{"compound": "I4/mmm TiAl3(112) on Fm-3m PbSe(110), fit 2", "method": "ML-r2SCAN+rVV10", "smallest cross-interface atomic separation [Å]": 2.5}
{"compound": "praseodymium rhodium phosphide (PrRh2P2)", "space_group": "P4/nmm", "method": "ML-DFT-r2SCAN", "cohesive energy including spin-orbit coupling [eV atom⁻¹]": 5.4}
{"compound": "strontium bismuth bromide (Sr8Bi5Br)", "space_group": "P63/mmc", "method": "ML-r2SCAN with spin–orbit coupling", "r²SCAN energy gap with spin-orbit interaction [eV]": 0.2}
{"compound": "vanadium arsenide (V4As7)", "space_group": "P-4m2", "method": "ML-DFT-r2SCAN", "density [g/cc]": 6.8}